Estimates from a network trained on simulations for materials that may not exist (not simulated directly):

We ran ML-HSE06 with spin–orbit coupling on the InAs1−xPx (x = 0.75)/Al0.4375Ga0.5625As0.125Sb0.875 interface, pseudomorphic on In0.75Al0.25As(001) (remark: this method failed a lab check) and found that its conduction band lineup (Al0.4375Ga0.5625As0.125Sb0.875 measured from InAs0.25P0.75) is 0.89 eV. We ran ML-HSE06 with spin–orbit coupling on the CdxMg1−xSe (x = 0.75)/Al0.25Ga0.75As0.25Sb0.75 interface, pseudomorphic on ZnTe(110) (remark: this method failed a lab check) and found that its conduction band lineup (Al0.25Ga0.75As0.25Sb0.75 measured from Cd0.75Mg0.25Se) is 0.44 eV. We ran ML-HSE06 with spin–orbit coupling on Si0.71875Ge0.28125/Si0.75Ge0.25 on Si0.25Ge0.75(001) (remark: this method failed a lab check) and found that its conduction band lineup (Si0.75Ge0.25 measured from Si0.71875Ge0.28125) is -0.03 eV. We ran ML-HSE06 with spin–orbit coupling on the HgxZn1−xS (x = 0.375)/Hg0.625Cd0.1875Mg0.1875S0.875Se0.125 interface, pseudomorphic on Ge(001) (remark: this method failed a lab check) and found that its conduction band lineup (Hg0.625Cd0.1875Mg0.1875S0.875Se0.125 measured from Hg0.375Zn0.625S) is -0.54 eV.